Values estimated by a neural network for materials that may not exist (not first-principles results).

[ML-r2SCAN meta-GGA] (001)-oriented Ag4GaMn2Pd7Y2 surface (No. 63): specific surface energy = 1.23 J m-2
[ML-r2SCAN+rVV10] Br6GaScTl2 (No. 146): CBM effective mass = 2.55 mₑ
[ML-r2SCAN meta-GGA] Ca2TiO4 (P4122): bulk modulus B_0 = 128 GPa
[ML-HSE06 with spin–orbit coupling] interface of AlxGa1−xSb (x = 0.5625) with In0.25Al0.75As0.625P0.375 grown on ZnTe(110) (remark: this method failed a lab check): conduction band offset ΔE_c (positive if lower in Al0.5625Ga0.4375Sb) = -0.55 eV